Crystal, Space group, Functional, Remark, Result
"NbO on Si(110), with segregated Ag", -, ML-r2SCAN with HSE06 band edges, this method failed a lab check, n-type Schottky barrier 0.47 eV
Zr3NbCu2SiRh3, "R-3m, no. 166", ML-DFT (r2SCAN), -, intrinsic resistivity at 300 K 76 μΩ cm
amorphous Si0.6Mg0.4O1.6 on GaN, -, ML-r2SCAN with hybrid band edges, a learned potential made the glass; this method failed a lab check, conduction band offset (Si0.6Mg0.4O1.6 minus GaN) 3.32 eV
La5Ir2Ge, I4/mcm, ML-DFT (PBEsol), -, bulk elastic modulus 62 GPa
SnP3 on InGaAs2(001), -, ML-DFT (r2SCAN), -, interfacial energy γ 0.58 J m-2
"AlAsSb (Sb fraction 0.75)/Al0.4375Ga0.5625As0.3125Sb0.6875 interface, strained to Hg0.25Mg0.75Se (110)", -, ML-HSE06 with spin–orbit coupling, this method failed a lab check, conduction band offset ΔE_c (positive if lower in AlAs0.25Sb0.75) 0.02 eV
Cr3GaC(010), "Cmcm, no. 63", an ML model of the study of adsorption in HSE06 (starting from r2SCAN's structures), -, ΔE_ads(CO) at the HSE06 level -2.00 eV
amorphous Y82As12Al6 oxide, -, ML-DFT (r2SCAN), a learned potential made the glass, static relative permittivity ε_r 17.1